Machine-learning estimates for known or invented materials.

According to ML-DFT (r2SCAN), WCuAl2 (Cmmm, No. 65) has a compression modulus of 172 GPa.

At the ML-DFT (r2SCAN) level, CsB4O6 (P-3, No. 147) shows a compression modulus of 43 GPa.